Machine-learning estimates, not calculations

With surrogate r²SCAN, we obtain for Pd migration by the interstitial mechanism in SnO (P4/nmm) (tetragonal, charge 0) a migration barrier of 0.66 eV.

Calculations on the aluminum-magnesium pair (AlGa–MgGa) in monoclinic IGZO (No. 10) (ordered arrangement of the alloy atoms) with ML-estimated HSE06 (remark: shallow levels aren't counted) yield a charge-state transition level (0/-1) referenced to the VBM of 0.43 eV.

Calculations on the hafnium-oxygen pair (HfTi–OTi) in rutile (titanium dioxide) with estimated HSE06 yield a pairing energy for Fermi level in the middle of the gap (energy released on pairing) of 0.2 eV.

Calculations on Se on Si's site next to interstitial Na in diamond cubic Si (Fd-3m) with estimated HSE06 (remark: shallow levels aren't counted) yield a charge-state transition level (+2/+1) referenced to the VBM of 0.21 eV.